Neural-network predictions for possibly hypothetical materials (not first-principles results):

non-crystalline SiYAlO<sub>x</sub>N<sub>y</sub> (Si:Y:Al = 80:11:9, O:N = 94:6) by ML-HSE06 (remark: a learned potential made the glass) -> estimated E<sub>g</sub> including tail states 5.3 eV
non-crystalline Ga<sub>10</sub>Ge<sub>25</sub>Se<sub>57</sub>Si<sub>8</sub> by ML-HSE06 (remark: a learned potential made the glass) -> estimated band gap E<sub>g</sub> excluding band-tail states 2.2 eV
non-crystalline As<sub>48</sub>Se<sub>12</sub>Si<sub>40</sub> by ML-HSE06 (remark: a learned potential made the glass) -> estimated band gap E<sub>g</sub> excluding band-tail states 2.0 eV
non-crystalline Ge<sub>47</sub>Sb<sub>5</sub>Te<sub>48</sub> by ML-r²SCAN+D3 (remark: a learned potential made the glass) -> estimated band gap E<sub>g</sub> excluding band-tail states 1.0 eV
non-crystalline Si<sub>0.44</sub>La<sub>0.37</sub>Ta<sub>0.19</sub>O<sub>1.91</sub> by ML-r2SCAN (remark: a learned potential made the glass) -> estimated E<sub>g</sub> including tail states 4.2 eV
non-crystalline Ga<sub>13</sub>Si<sub>7</sub>Te<sub>80</sub> by ML-r²SCAN+D3 (remark: a learned potential made the glass) -> estimated band gap E<sub>g</sub> excluding band-tail states 1.0 eV
non-crystalline SiScTaO<sub>x</sub>N<sub>y</sub> (Si:Sc:Ta = 87:7:6, O:N = 79:21) by ML-r2SCAN (remark: a learned potential made the glass) -> estimated E<sub>g</sub> including tail states 3.1 eV
amorphous Si0.72Al0.15Sr0.09La0.04O1.32N0.33 by ML-HSE06 (remark: a learned potential made the glass) -> estimated E<sub>g</sub> including tail states 4.7 eV
non-crystalline Sb<sub>6</sub>Si<sub>12</sub>Te<sub>82</sub> by ML-HSE06 (remark: a learned potential made the glass) -> estimated band gap E<sub>g</sub> excluding band-tail states 1.3 eV
amorphous Te47Al33Mg11Sc9 oxide by ML-r2SCAN (remark: a learned potential made the glass) -> estimated E<sub>g</sub> including tail states 2.8 eV
non-crystalline Y<sub>0.79</sub>Si<sub>0.21</sub>O<sub>1.605</sub> by ML-HSE06 (remark: a learned potential made the glass) -> estimated E<sub>g</sub> including tail states 5.2 eV
non-crystalline S<sub>0.8</sub>Si<sub>0.1</sub>Ge<sub>0.1</sub> by ML-HSE06 (remark: a learned potential made the glass) -> estimated band gap E<sub>g</sub> excluding band-tail states 3.3 eV
amorphous Si0.65Y0.25La0.1O1.05N0.517 by ML-HSE06 (remark: a learned potential made the glass) -> estimated E<sub>g</sub> including tail states 4.5 eV
non-crystalline Ga<sub>0.96</sub>Al<sub>0.04</sub>O<sub>1.5</sub> by ML-HSE06 (remark: a learned potential made the glass) -> estimated E<sub>g</sub> including tail states 4.1 eV
amorphous 69.3SiO2·23.5Y2O3·7.2Al2O3 by ML-r2SCAN (remark: a learned potential made the glass) -> estimated E<sub>g</sub> including tail states 4.7 eV
non-crystalline As<sub>20</sub>Si<sub>21</sub>Te<sub>59</sub> by ML-r²SCAN+D3 (remark: a learned potential made the glass) -> estimated band gap E<sub>g</sub> excluding band-tail states 1.2 eV
non-crystalline SrSiTaO<sub>x</sub>N<sub>y</sub> (Sr:Si:Ta = 42:42:16, O:N = 77:23) by ML-r2SCAN (remark: a learned potential made the glass) -> estimated E<sub>g</sub> including tail states 3.2 eV
non-crystalline Ta<sub>0.44</sub>Al<sub>0.42</sub>Ge<sub>0.14</sub>O<sub>2.01</sub> by ML-HSE06 (remark: a learned potential made the glass) -> estimated E<sub>g</sub> including tail states 4.9 eV
non-crystalline SiYTaO<sub>x</sub>N<sub>y</sub> (Si:Y:Ta = 53:24:23, O:N = 64:36) by ML-HSE06 (remark: a learned potential made the glass) -> estimated E<sub>g</sub> including tail states 3.7 eV
non-crystalline Al<sub>22</sub>P<sub>28</sub>Se<sub>50</sub> by ML-HSE06 (remark: a learned potential made the glass) -> estimated band gap E<sub>g</sub> excluding band-tail states 2.6 eV
amorphous Ge22Sb12Te46Se20 by ML-HSE06 (remark: a learned potential made the glass) -> estimated band gap E<sub>g</sub> excluding band-tail states 1.4 eV
non-crystalline Ge<sub>26</sub>S<sub>51</sub>Te<sub>23</sub> by ML-HSE06 (remark: a learned potential made the glass) -> estimated band gap E<sub>g</sub> excluding band-tail states 2.2 eV
non-crystalline SiAlO<sub>x</sub>N<sub>y</sub> (Si:Al = 91:9, O:N = 70:30) by ML-r2SCAN (remark: a learned potential made the glass) -> estimated E<sub>g</sub> including tail states 3.9 eV
non-crystalline As<sub>24</sub>Ge<sub>20</sub>Se<sub>46</sub>Si<sub>10</sub> by ML-r²SCAN+D3 (remark: a learned potential made the glass) -> estimated band gap E<sub>g</sub> excluding band-tail states 1.6 eV
amorphous Sb24Ge13As13Te42Se8 by ML-HSE06 (remark: a learned potential made the glass) -> estimated band gap E<sub>g</sub> excluding band-tail states 1.3 eV
non-crystalline As<sub>12</sub>Sb<sub>88</sub> by ML-HSE06 (remark: a learned potential made the glass) -> estimated band gap E<sub>g</sub> excluding band-tail states 1.3 eV
non-crystalline SiTaO<sub>x</sub>N<sub>y</sub> (Si:Ta = 84:16, O:N = 72:28) by ML-HSE06 (remark: a learned potential made the glass) -> estimated E<sub>g</sub> including tail states 3.4 eV
non-crystalline TaTeO<sub>x</sub>N<sub>y</sub> (Ta:Te = 66:34, O:N = 81:19) by ML-HSE06 (remark: a learned potential made the glass) -> estimated E<sub>g</sub> including tail states 3.2 eV
non-crystalline Si<sub>0.79</sub>Ta<sub>0.21</sub>O<sub>2.105</sub> by ML-r2SCAN (remark: a learned potential made the glass) -> estimated E<sub>g</sub> including tail states 4.3 eV
non-crystalline Ga<sub>16</sub>S<sub>24</sub>Se<sub>51</sub>Te<sub>9</sub> by ML-HSE06 (remark: a learned potential made the glass) -> estimated band gap E<sub>g</sub> excluding band-tail states 1.7 eV
amorphous Mg59Sb41 oxynitride with 5% N by ML-r2SCAN (remark: a learned potential made the glass) -> estimated E<sub>g</sub> including tail states 2.7 eV
amorphous 68La2O3·18Ta2O5·14Al2O3 by ML-HSE06 (remark: a learned potential made the glass) -> estimated E<sub>g</sub> including tail states 5.0 eV